Predictions of a model fitted to DFT for real and hypothetical materials (not simulated directly)

Calculations on In₅Pt₃Mg [C2/c] with ML-r2SCAN, quasi-harmonic to first order yield a r2SCAN-calculated average linear thermal expansivity at T = 300 K of 12.2 ppm/°C.

Calculations on a cobalt-on-magnesium substitution in wurtz-stannite MgCu₂SiS₄ with ML-DD-RSH-CAM (remark: further charges may be stable) yield an acceptor ionization energy (-1/0) of 2.85 eV.

Calculations on Zn₅MgSiS₆ [P2/c] with ML-r²SCAN yield a lattice contribution to the thermal conductivity at 300 K (directional average, single isotope per element, r2SCAN + BTE) of 4.3 W/m-K.

With ML-r2SCAN+rVV10, we obtain for CsNaAg2Te2 [C2/m] a conduction-band effective mass of 0.197 m_e.

Calculations on Lu2BiS3Cl3 [P21/m] with ML-GW (G0W0@r2SCAN) yield a predicted energy gap of 3.68 eV.

With ML-r2SCAN+rVV10, we obtain for Tc₄YSi [Cmcm] a ΔHf of -0.34 eV atom⁻¹.

With ML-r²SCAN, we obtain for Mg3Ga2Te6 [C2] a K0 of 29.9 GPa.

Calculations on Bi₇Cr₄Ca₆SbO₃₈ [P-1] with ML-r²SCAN yield a static k value of 12.5.

Calculations on the InWO₂(10-10) surface [P6₃/mmc] with ML-r²SCAN yield an E_surf of 0.77 J m⁻².

Calculations on a europium-on-cadmium substitution in CdMg₂P₂ [P3m1] (at the chemical potential limit most favorable to the defect) with ML-r2SCAN with HSE06 band edges (remark: further charges may be stable) yield a formation energy with the Fermi level at midgap of 1.43 eV.

With ML-r2SCAN+U and HSE06, we obtain for Mn₃Sc₄O₈Cl₂ [I4/mmm] an electronic dielectric constant of 3.85.

Calculations on a-Ge₁₈S₃Se₇₉ with ML-r2SCAN+rVV10 (remark: a learned potential made the glass) yield a density of 4.11 g/cm3.

With ML-r2SCAN+rVV10, we obtain for BaSnO₃(100) with a Tl₂PtCl₆(100) overlayer (remark: this method failed a lab check) a work of separation (WoS) of 0.39 J m⁻².

Calculations on CdMgTe (Cd content 81.25%)/ZnCdSe (Zn content 37.5%) on a (001) CdTe substrate with ML-HSE06+SOC (remark: this method failed a lab check) yield a valence band step from Zn₀.₃₇₅Cd₀.₆₂₅Se to Cd₀.₈₁₂₅Mg₀.₁₈₇₅Te of 0.20 eV.

Calculations on 1L PtTe₂ supported on Pt(110) with ML-r2SCAN+rVV10 with HSE06 band edges (remark: this method failed a lab check) yield an n-type Schottky barrier of 1.02 eV.

With ML-r2SCAN+rVV10 with HSE06 band edges, we obtain for TiN(001) on PbWO4(001) (scheelite structure) an n-type Schottky barrier of 0.64 eV.

Calculations on the NiSb₅Pd₂(001) surface [P4/mmm] with ML-r²SCAN yield an E_surf of 0.45 J m⁻².

With ML-r2SCAN+rVV10, we obtain for V₅Ta₄Pa₂ [P-1] a ΔHf of 0.07 eV atom⁻¹.

With ML-r2SCAN with hybrid band edges, we obtain for amorphous Si₀.₆Lu₀.₄O₁.₈ on a 4H-SiC substrate (remark: a learned potential made the glass; this method failed a lab check) a conduction band step from 4H-SiC to Si₀.₆Lu₀.₄O₁.₈ of 1.79 eV.

With ML-r2SCAN with HSE06 band edges, we obtain for a missing zinc atom in Zn₄Er₈Ba₅O₂₁ [I4/m] (remark: further charges may be stable; 4f levels left out) an acceptor ionization energy (-1/0) of 0.85 eV.

With ML-r2SCAN and r2SCAN+rVV10, we obtain for AlZn₂SiPSe₄ [C222₁] a static k value of 9.1.

Calculations on a ScGa/GaAs(001) Schottky junction with ML-r2SCAN with HSE06 band edges (remark: this method failed a lab check) yield an n-type Schottky barrier of 0.41 eV.

Calculations on the AlFeO₃(11-20) surface [R3c] with ML-RPBE yield a RPBE Ead(H₂O) of -0.98 eV.

Calculations on a-Hf₀.₅Si₀.₁₉Zr₀.₁₈Ti₀.₁₃O₂ with ML-r2SCAN+rVV10 (remark: a learned potential made the glass) yield a Young's modulus of 123 GPa.

Calculations on a-Zn₀.₇₆In₀.₂₄O₁.₁₂ with ML-r2SCAN+rVV10 (remark: a learned potential made the glass) yield a density of 5.96 g/cm3.

With ML-r²SCAN, we obtain for Ge4S [Immm] a K0 of 58 GPa.

Calculations on PbCu₄As₃O₁₂ [P-1] with ML-r²SCAN yield a ΔHf of -1.14 eV atom⁻¹.

Calculations on CaSb₂O₆ [Pbcn] with ML-r²SCAN yield an αV/3 at 300 K of 5.5 ppm/°C.

Calculations on As₂Te₂S [R-3m] with ML-HSE06+D3 yield an electronic dielectric constant of 27.7.

Calculations on a MgAu(110)/InS(100) stack with ML-r2SCAN+rVV10 with HSE06 band edges (remark: this method failed a lab check) yield an n-type Schottky barrier of 0.00 eV.

Calculations on a-As₅₆Si₅Te₃₉ with an ML model of a learned potential yield a density of 5.05 g/cm3.

With ML-HSE06, we obtain for Ga₃YCa₂O₈ [Pmc2₁] a ΔHf of -2.60 eV atom⁻¹.